Estimated by a model fitted to DFT

Task: estimate the surrogate r²SCAN+rVV10 result for Fe(110) on LiAlO2(100) (γ-LiAlO2 structure) (remark: this method failed a lab check: a work of adhesion's change between two substrates).
Answer: work of separation 0.9 J/m²